Within ML-r2SCAN, a (101)-oriented surface of orthorhombic Ge3La2Zn (Pnma) is found to have a work function of 2.91 eV.